{"formula": "double perovskite MoMgBa2O6", "case": "Mg vacancy, under the most favorable growth conditions for the defect", "xc": "ML-r2SCAN with HSE06 band edges", "remark": "further charges may be stable", "formation energy at the VBM for charge state +1 [eV]": 2.27}